According to ML-r2SCAN, TiCr2Pt9 in P4/mmm has a shear wave velocity of 2.39 km s⁻¹.

According to ML-r2SCAN, Ga3 Ir4 Sr2 Ti1 in P-4m2 has a shear wave velocity of 2.09 km s⁻¹.

At the ML-r2SCAN level, Ag6 K1 Se4 in I4/mmm shows a shear wave velocity of 1.38 km s⁻¹.

At the ML-r2SCAN level, Ga1 Ir2 Mg2 in Immm shows a shear wave velocity of 2.23 km s⁻¹.

According to ML-r²SCAN+rVV10, Br1 Ca1 La1 S2 in P4/nmm has a shear wave velocity of 1.95 km s⁻¹.

According to ML-r2SCAN, Y5Si2Bi in I4/mcm has a shear wave velocity of 2.56 km s⁻¹.

According to ML-r2SCAN, N6 Sc1 Ta5 in C2/m has a shear wave velocity of 3.58 km s⁻¹.

At the ML-r2SCAN level, La4AuIn in F-43m shows a shear wave velocity of 1.46 km s⁻¹.

At the ML-r2SCAN level, Co3 Fe2 Ge4 P6 Rh5 in P-4m2 shows a shear wave velocity of 3.34 km s⁻¹.

At the ML-r2SCAN level, O6 Si2 Sr1 Zn1 in Cmcm shows a shear wave velocity of 3.35 km s⁻¹.

At the ML-r2SCAN level, Hf4TaGe3 in I4/mcm shows a shear wave velocity of 2.49 km s⁻¹.

According to ML-r2SCAN, C11 Sc5 V2 Zr7 in P-31m has a shear wave velocity of 4.35 km s⁻¹.

At the ML-r²SCAN+rVV10 level, Nb3In2Sb4S9 in P-3m1 shows a shear wave velocity of 1.94 km s⁻¹.

At the ML-r2SCAN level, In1 Ni6 Si1 in Cmc21 shows a shear wave velocity of 2.80 km s⁻¹.

According to ML-r2SCAN, Al2 Ge3 Y3 in Immm has a shear wave velocity of 3.16 km s⁻¹.

According to ML-r²SCAN+U, Co1 Ge1 Mn1 O6 in P42nm has a shear wave velocity of 4.80 km s⁻¹.